Ba3SrSnO6 in Cm by ML-HSE06 hybrid DFT → predicted bandgap 4.45 eV
BaVFe5O11 in P2/c, No. 13 by ML-HSE06 hybrid DFT → predicted bandgap 2.93 eV
HgRu2Br6 in P-31m, No. 162 by ML-HSE06 hybrid DFT → predicted bandgap 1.64 eV
BaSrTlZn in Amm2, No. 38 by ML-HSE06 hybrid DFT → predicted bandgap 0.00 eV
Sr5Ce2PO12 in R3c by ML-DD-r²SCANH with spin-orbit coupling → predicted bandgap 4.12 eV
Ca8Bi4H2O in I4/mmm, No. 139 by ML-HSE06 hybrid DFT → predicted bandgap 1.28 eV
Mg2Be2AlInCu2S8 in R3, No. 146 by ML-HSE06 hybrid DFT → predicted bandgap 2.85 eV
Ba2Zn4Ge3W2N12 in Pm, No. 6 by ML-HSE06 hybrid DFT → predicted bandgap 3.37 eV
Cd3Tl2Sb3 in C2/m, No. 12 by ML-HSE06 hybrid DFT → predicted bandgap 0.00 eV
AgLuTeS in Cc by ML-HSEsol → predicted bandgap 1.81 eV
Be3HgAsBrF12 in Cmce, No. 64 by ML-HSE06 hybrid DFT → predicted bandgap 3.67 eV
Cd6SbAs3 in Cmc2_1, No. 36 by ML-HSE06 hybrid DFT → predicted bandgap 0.08 eV
LaB3W2O12 in P321 by ML-HSE06 hybrid DFT → predicted bandgap 4.60 eV
Hf3BiSe7 in Imma, No. 74 by ML-HSE06 hybrid DFT → predicted bandgap 0.00 eV
Al3InIr4Se2S6 in Pm, No. 6 by ML-GW (G0W0@r²SCAN) → predicted bandgap 1.20 eV
NH4AlSnO4 in Pna2_1, No. 33 by ML-HSE06 hybrid DFT → predicted bandgap 4.76 eV
La2Rh3ZnSb4 in P-4m2, No. 115 by ML-HSE06 hybrid DFT → predicted bandgap 0.00 eV
Cs2MgSnO4 in I-4, No. 82 by ML-HSE06 hybrid DFT → predicted bandgap 4.40 eV
LiAlP2Se6S in P1 by ML-HSE06 hybrid DFT → predicted bandgap 2.48 eV
Li7Zn4GaN6 in C222, No. 21 by ML-HSE06 hybrid DFT → predicted bandgap 2.44 eV
Bi3O2SeSCl in P4/nmm, No. 129 by ML-DD-r²SCANH with spin-orbit coupling → predicted bandgap 1.09 eV
RbRh2F6 in Fd-3m, No. 227 by ML-HSE06 hybrid DFT → predicted bandgap 0.00 eV
ScZn4C2N in R-3m, No. 166 by ML-HSE06 hybrid DFT → predicted bandgap 0.10 eV
Na2MnTe2 in P-3m1, No. 164 by ML-HSE06 hybrid DFT → predicted bandgap 2.60 eV